Estimates, from a fitted model

Each compound, then its ML-estimated band gap [eV]
Nd3Mg0.5Si0.75Sn0.25S7 is 2.6
BiErSe9W2 is 0.9
F11IO11Sr6Ti4 is 3.6
I6Rb2Se is 1.3
hexagonal Al0.48Au0.16In0.13Ga0.23N (space group P63mc) is 2.6
Fe2Lu2Se5 is 0.9
TlSnTb0.1As0.9S4 is 1.9
Cd3MgSe4 is 2.3
NaO4PRb2 is 6.0
GaH7C2N4OF4 is 5.9
Ga5GeSb3Te is 0.70
Ge0.4PCu5.6S5Cl is 2.2
K2La2MnS7Zn2 is 2.9
Li2S2Sr is 4.2
InSb0.62As0.38 is 0.11
CsAg4.98Tl0.02Te3 is 0.66
Sr0.8375Ba2.5125La0.66Bi3 is 0.19
triclinic Mn8O17 (space group P1) is 0.77
KNb3O16W4 is 1.3
CdEuGeIn2Se7 is 2.0
Ga2MgS3Sc2Se4 is 2.1
Mg0.32Zn0.68Ga2O4 is 4.6
trigonal Se6Ti2Zr (space group P-31m) is 0.17
Dy4Ga0.5In0.5SbS9 is 2.1
tetragonal BInSe4Tl2 (space group I4/mcm) is 1.6
K0.1Cs0.9ErS2 is 3.8
Dy0.8VBi0.2O4 is 3.1
Fe0.92In0.5Cr1.5S4 (space group Fd-3m) is 1.0
Be2SnSe4 is 1.9
ClLi7O10S is 7.0
AlSb6Te10 is 0.46
La0.6Tb1.4Ge2O7 is 5.0